K3Cu3Sb2 (space group R-3m), (01-18) surface, from the bulk band edges; ML-r2SCAN meta-GGA; ionisation energy 3.04 eV
LiBaPuO5 (110) (space group C2/c), from the bulk band edges; ML-HSE06 hybrid DFT; ionisation energy 6.38 eV